monolayer MoTe2/PdTe2 / ML-r2SCAN+rVV10 / work per unit area to rigidly separate the interface: 0.3 J/m^2
monolayer MoTe2/graphite / ML-r2SCAN+rVV10 / work per unit area to rigidly separate the interface: 0.3 J/m^2
monolayer BiOBr/HfTe2 / ML-r2SCAN+rVV10 / work per unit area to rigidly separate the interface: 0.2 J/m^2
monolayer BiOCl/TaSe2 / ML-r2SCAN+rVV10 / work per unit area to rigidly separate the interface: 0.2 J/m^2
monolayer GaTe/WSi2(110) / ML-r2SCAN+rVV10 / work per unit area to rigidly separate the interface: 0.9 J/m^2
monolayer ZrS2/CoSi2(110) / ML-r2SCAN+rVV10 / work per unit area to rigidly separate the interface: 0.8 J/m^2
monolayer BiOCl on AuAl2(111) / ML-r2SCAN+rVV10 / work per unit area to rigidly separate the interface: 0.4 J/m^2
monolayer SnSe2 on Sn(100) / ML-r2SCAN+rVV10 / work per unit area to rigidly separate the interface: 0.7 J/m^2
monolayer SnSe/VSe2 / ML-r2SCAN+rVV10 / work per unit area to rigidly separate the interface: 0.4 J/m^2
monolayer MoSSe (Se side down)/VS2 / ML-r2SCAN+rVV10 / work per unit area to rigidly separate the interface: 0.3 J/m^2
monolayer HfS2/Rh(111) / ML-r2SCAN+rVV10 / work per unit area to rigidly separate the interface: 1.6 J/m^2
monolayer h-BN/VSe2 / ML-r2SCAN+rVV10 / work per unit area to rigidly separate the interface: 0.3 J/m^2
monolayer Bi2Te3 on IrO2(110) / ML-r2SCAN+rVV10 / work per unit area to rigidly separate the interface: 1.4 J/m^2
monolayer WSi2N4/1T-TaSe2 / ML-r2SCAN+rVV10 / work per unit area to rigidly separate the interface: 0.3 J/m^2
monolayer PtS2/ZrSiS / ML-r2SCAN+rVV10 / work per unit area to rigidly separate the interface: 0.3 J/m^2
monolayer BiOBr/Ta2Se / ML-r2SCAN+rVV10 / work per unit area to rigidly separate the interface: 0.3 J/m^2
monolayer Bi2Se3/Pd(110) / ML-r2SCAN+rVV10 / work per unit area to rigidly separate the interface: 2.3 J/m^2
monolayer PbI2 on Ir(110) / ML-r2SCAN+rVV10 / work per unit area to rigidly separate the interface: 1.3 J/m^2
monolayer h-BN/ZrC(100) / ML-r2SCAN+rVV10 / work per unit area to rigidly separate the interface: 0.4 J/m^2
monolayer HfSe2 on Ir(100) / ML-r2SCAN+rVV10 / work per unit area to rigidly separate the interface: 1.5 J/m^2
monolayer ZrS3/Ni(100) / ML-r2SCAN+rVV10 / work per unit area to rigidly separate the interface: 3.8 J/m^2
monolayer PtTe2/VS2 / ML-r2SCAN+rVV10 / work per unit area to rigidly separate the interface: 0.3 J/m^2
monolayer arsenene on AuAl2(111) / ML-r2SCAN+rVV10 / work per unit area to rigidly separate the interface: 0.8 J/m^2
monolayer GaSe/Ir(111) / ML-r2SCAN+rVV10 / work per unit area to rigidly separate the interface: 0.9 J/m^2